# Output of a DFT surrogate (not calculations)

Ba6Nb2In2Cu3S13 (Cm) / ML-r²SCAN / ħω of the lowest plasmon 11.1 eV
CoLa2Y (P63mc) / ML-r²SCAN / ħω of the lowest plasmon 10.5 eV
GaHfNiSi (F-43m) / ML-r²SCAN / ħω of the lowest plasmon 17.7 eV
Hf5In3S (P63/mcm) / ML-r²SCAN / ħω of the lowest plasmon 15.9 eV
BiSc5Te5 (C2/m) / ML-r2SCAN+rVV10 / ħω of the lowest plasmon 15.3 eV
AlAuPd4 (C2/m) / ML-r²SCAN / ħω of the lowest plasmon 18.8 eV
C2Ru2ScTi (P2/m) / ML-r²SCAN / ħω of the lowest plasmon 14.3 eV
V2InN (P63/mmc) / ML-r²SCAN / ħω of the lowest plasmon 13.8 eV